Crystal & Space group & Theory & Remark & Result \\
\hline
VY in contact with amorphous HfO$_{2}$ & - & ML-r2SCAN & a learned potential made the glass & unrelaxed work of separation 3.7 J/m² \\
CsY(NH$_{2}$)$_{4}$ & #15 & ML-r2SCAN & - & predicted band gap 3.3 eV \\
C9H12N6OS & P-1 & ML-r²SCAN+rVV10 & - & predicted band gap 3.0 eV \\
amorphous 27.4Al$_{2}$O$_{3}$·47.1HfO$_{2}$·25.5ZrO$_{2}$ & - & ML-r²SCAN+rVV10 & a learned potential made the glass & formation energy -3.5 eV/atom \\